Tl₂GeS₃ (P1̄, triclinic) / ML-r²SCAN+rVV10 / electron effective mass 0.65 electron masses